Estimated by a model fitted to DFT

Fm-3m ZrO2(111)/R-3m RbNdS2(0001) interface | ML-predicted r²SCAN+rVV10 | ideal work of separation (W_sep) 0.2 J m-2
I41/amd Sn(101) on P63/mmc K3P(10-10) | ML-predicted r²SCAN+rVV10 (remark: this method failed a lab check: work of separation) | ideal work of separation (W_sep) 0.8 J m-2
I-42d MgGeAs2(100)/C2/m Al2O3(100) interface | ML-predicted r²SCAN+rVV10 | ideal work of separation (W_sep) 0.48 J m-2
Im-3m Ta(110) on P63/mmc BaAgSb(10-10) | ML-predicted r²SCAN+rVV10 (remark: this method failed a lab check: work of separation) | ideal work of separation (W_sep) 1.47 J m-2
Pm-3m ScPd3(100)/Pm-3m BaSnO3(100) interface | ML-predicted r²SCAN+rVV10 (remark: this method failed a lab check: work of separation) | ideal work of separation (W_sep) 2.76 J m-2
P-62m Pd2Si(10-10) on I4/mcm Zr2Ni(101) | ML-predicted r²SCAN+rVV10 | ideal work of separation (W_sep) 3.91 J m-2
Fm-3m Cu(110)/R-3m KTbS2(10-14) interface | ML-predicted r²SCAN+rVV10 (remark: this method failed a lab check: work of separation) | ideal work of separation (W_sep) 1.23 J m-2
Al3Sc(111)–corundum-type In2O3(11−20) interface | ML-predicted r²SCAN+rVV10 (remark: this method failed a lab check: a work of adhesion's change between two substrates) | separation work 2.31 J m-2
Pm-3m ZrRh3(110)/Pm-3m BaMoO3(100) interface | ML-predicted r²SCAN+rVV10 | ideal work of separation (W_sep) 2.82 J m-2
Fd-3m HfMo2(100) on F-43m BeSe(110) | ML-predicted r²SCAN+rVV10 (remark: this method failed a lab check: work of separation) | ideal work of separation (W_sep) 1.91 J m-2
I4/mcm Nb5Si3(110)/Fm-3m Ag(100) interface | ML-predicted r²SCAN+rVV10 | ideal work of separation (W_sep) 2.51 J m-2
P63/mmc TiSe(10-10) on P-3m1 Sm2O2Se(01-11) | ML-predicted r²SCAN+rVV10 (remark: this method failed a lab check: work of separation) | ideal work of separation (W_sep) 0.74 J m-2
R-3m PdCoO2(01-15)/I4/mcm Mo5Si3(110) interface | ML-predicted r²SCAN+rVV10 | ideal work of separation (W_sep) 3.49 J m-2
C2/m Ta2Te3(20-1)/P6_422 TaSi2(10-11) interface | ML-predicted r²SCAN+rVV10 | ideal work of separation (W_sep) 0.78 J m-2
R-3m Bi(01-12)/P4_2/mnm TiO2(101) interface | ML-predicted r²SCAN+rVV10 (remark: this method failed a lab check: work of separation) | ideal work of separation (W_sep) 0.34 J m-2
I-42m Cu2HgSiTe4(110)/I-42d AgAlTe2(110) interface | ML-predicted r²SCAN+rVV10 | ideal work of separation (W_sep) 0.64 J m-2
Im-3m Mo(100)/F-43m BP(100) interface | ML-predicted r²SCAN+rVV10 (remark: this method failed a lab check: work of separation) | ideal work of separation (W_sep) 5 J m-2
Sn(100) on MgWO4(010) (wolframite structure) | ML-predicted r²SCAN+rVV10 (remark: this method failed a lab check: a work of adhesion's change between two substrates) | separation work 0.37 J m-2
Fm-3m K2Te(111)/I4/mcm Ba3SiO5(110) interface | ML-predicted r²SCAN+rVV10 | ideal work of separation (W_sep) 0.72 J m-2
Fd-3m C(110) on R-3m KLaO2(10-14) | ML-predicted r²SCAN+rVV10 | ideal work of separation (W_sep) 0.58 J m-2
Pnma YScO3(001)/Pnma NdGaO3(001) interface | ML-predicted r²SCAN+rVV10 | ideal work of separation (W_sep) 3.22 J m-2
Cu(001)–NbSi2(11−21) interface | ML-predicted r²SCAN+rVV10 (remark: this method has passed no lab check, and failed one on pairs that react) | separation work 3.19 J m-2
Fm-3m MgSe(100) on Cmc21 Bi2SiO5(110) | ML-predicted r²SCAN+rVV10 | ideal work of separation (W_sep) 0.4 J m-2
I-42d CdSiAs2(101)/P4mm PbTiO3(210) interface | ML-predicted r²SCAN+rVV10 | ideal work of separation (W_sep) 0.53 J m-2
I4/mcm Mo5Si3(110)/P6_3/mmc CuS(0001) interface | ML-predicted r²SCAN+rVV10 | ideal work of separation (W_sep) 3.14 J m-2
P-62m Pd2Si(0001)/P6_3/mmc WS2(0001) interface | ML-predicted r²SCAN+rVV10 (remark: this method failed a lab check: work of separation) | ideal work of separation (W_sep) 0.96 J m-2
Fd-3m TiW(111) [bcc (111)]/Pnnm NiSb2(010) interface | ML-predicted r²SCAN+rVV10 | ideal work of separation (W_sep) 3.5 J m-2
P6_3/mmc AuSn(0001)/P-3m1 CaI2(0001) interface | ML-predicted r²SCAN+rVV10 (remark: this method failed a lab check: work of separation) | ideal work of separation (W_sep) 0.28 J m-2
P4/mmm SrNb4O6(001)/P6/mmm AlB2(10-12) interface | ML-predicted r²SCAN+rVV10 | ideal work of separation (W_sep) 1.98 J m-2
Pm-3n Mo3Si(100)/Fd-3m Ge(111) interface | ML-predicted r²SCAN+rVV10 (remark: this method failed a lab check: work of separation) | ideal work of separation (W_sep) 3.15 J m-2
Cd(0001) on NiGe(011) (MnP structure) | ML-predicted r²SCAN+rVV10 (remark: this method has passed no lab check, and failed one on pairs that react) | separation work 1.41 J m-2
Im-3m Fe(110)/I-42d AgAlSe2(103) interface | ML-predicted r²SCAN+rVV10 (remark: this method failed a lab check: work of separation) | ideal work of separation (W_sep) 2.02 J m-2